Estimates, from a fitted model

# ML-estimated band gap [eV]; ML-estimated compression modulus [GPa]; ML-estimated hardness [GPa]; ML-estimated Debye temperature θ_D [K]; ML-estimated ε_0
Ag2CoSe8Sn3 | 0.85, 42.9, 1.80, 180, 17.0
RbSc(SO3)2 | 5.47, 31.8, 3.40, 320, 7.6
CuHo2O4 | 1.68, 149, 8.4, 380, 16.5
Y0.15Cr0.85SBr | 1.31, 25.4, 2.80, 240, 9.4
orthorhombic CrTbTe3 (space group Pnma, #62) | 0.07, 55, 2.35, 210, 20.2
Sr0.94Ba0.06SnO3 | 4.22, 165, 9.6, 510, 17.7
Hf0.25Zr0.75O2 | 5.13, 178, 10.6, 530, 24.2
La3WF0.04Cl2.96O6 | 3.87, 96, 4.08, 320, 18.2